Approximate values from a learned model for known or invented materials (not first-principles results).

## ScNiGa2–GaN(000-1) interface
ML-r2SCAN with HSE06 band edges results
remark: this method failed a lab check
n-type barrier height: 0.74 eV

## LiTa2N2O (P3112, No. 151)
ML-r²SCAN results
shear modulus of elasticity: 152 GPa

## K2EuIO6 (Fm-3m, No. 225), (110) face
ML-r²SCAN results
surface formation energy: 0.96 J/m2

## monolayer ZrSe3 on ZrTe2
ML-r2SCAN+rVV10 with HSE06 band edges results
remark: this method failed a lab check
n-type barrier height: 0.45 eV

## Hf3Ti2TaN6 (C2/m)
ML-r²SCAN results
formation energy: -1.78 eV/atom

## YB2C (Pbam, No. 55), (111) face
ML-r²SCAN results
surface formation energy: 1.67 J/m2

## amorphous Tb2Sn2O7 on GaN
ML-r2SCAN with hybrid band edges results
remark: a learned potential made the glass; this method failed a lab check; 4f levels left out
CBO (insulator − the semiconductor): -0.18 eV

## TiSn2O4 (P42/mbc, No. 135), In substitutional on Sn (InSn)
ML-r2SCAN with HSE06 band edges results
remark: further charges may be stable
(+/0) donor level above the valence band: 0.71 eV

## Pd4Ag4Au (I4/mmm, No. 139)
ML-r2SCAN+rVV10 results
estimated band gap E_g: 0.00 eV

## Y3Mg15Sc4CoIr (Fm-3m, No. 225), (111) face
ML-r²SCAN results
work function: 3.47 eV

## Al20Ge5Sb6As4Se5 (Pmm2, No. 25), (111) face
ML-r2SCAN+rVV10 results
surface formation energy: 0.89 J/m2

## AlP1−xSbx (x = 0.0625)/ZnxMg1−xSe (x = 0.1875) interface, coherently strained to (001)-oriented GaAs
ML-HSE06 + spin-orbit coupling results
remark: this method failed a lab check
VBO (first layer − the second layer): 1.10 eV

## Ba2Cu5P4 (Fmmm)
ML-r²SCAN results
formation energy: -0.55 eV/atom

## cubic TaN(100) on an YNi2(100) substrate
ML-r2SCAN+rVV10 results
remark: this method failed a lab check
ideal work of separation: 2.78 J/m2

## Fm-3m Pd(111) on R-3m NaHF2(01-12)
ML-r2SCAN+rVV10 with HSE06 band edges results
remark: this method failed a lab check
n-type barrier height: 4.07 eV

## non-crystalline 63TiO2–21.2Al2O3–15.8SiO2 (mol%)
ML-r2SCAN+rVV10 results
remark: a learned potential made the glass
modulus of elasticity: 123 GPa

## amorphous Al0.9Cu0.1O0.88N0.38 on top of GaN
ML-r2SCAN with hybrid band edges results
remark: a learned potential made the glass; this method failed a lab check
CBO (insulator − the semiconductor): 1.79 eV

## a-SiO2/a-HfO2 (oxide layer: 50% In + 50% Po)
ML-r²SCAN results
remark: a learned potential made the glass; this method failed a lab check; the HfO2 is largely crystalline
Vth change: -0.579 V

## NaSiTaO5 (R-3c)
ML-HSE06 results
ion-clamped dielectric constant: 3.29

## P(010) with a TaSi2(10-10) overlayer
ML-r2SCAN+rVV10 with HSE06 band edges results
remark: this method failed a lab check
n-type barrier height: 0.30 eV

## InxGa1−xAs (x = 0.25)/InP interface, coherently strained to (001)-oriented In0.375Al0.625As
ML-HSE06 + spin-orbit coupling results
remark: this method failed a lab check
CBO (second layer − the first layer): 0.21 eV

## non-crystalline 83SiO2–17B2O3 (mol%)
ML-r²SCAN results
remark: a learned potential made the glass
ε(0): 3.65

## non-crystalline Si0.78Mg0.15Ti0.07O1.105N0.497
an ML model of a learned potential results
density: 2.65 g cm⁻³

## arsenene monolayer in contact with Nb(110)
ML-r2SCAN+rVV10 with HSE06 band edges results
remark: this method failed a lab check
n-type barrier height: 0.86 eV